At the ML-DFT (r2SCAN) level, Ir4In3Ge (I4/mmm) shows an enthalpy of formation of -0.10 eV atom⁻¹. According to ML-DFT (r2SCAN), CrCoOSe2 (C2/m, #12) has an enthalpy of formation of -0.88 eV atom⁻¹. At the ML-DFT (r2SCAN) level, ScFeGe2Sn2 (P3m1, #156) shows an enthalpy of formation of -0.14 eV atom⁻¹. At the ML-DFT (r2SCAN) level, Cu3InRh4Ba2 (P-4m2, #115) shows an enthalpy of formation of -0.18 eV atom⁻¹.